Surrogate-model predictions for real and hypothetical materials

ML-r²SCAN run on hexagonal NiPd5 (No. 189) finished: imaginary part of the interband dielectric function at 5 eV = 5.51
ML-r²SCAN run on tetragonal Th2Pt3CuS4 (No. 115) finished: imaginary part of the interband dielectric function at 5 eV = 8.31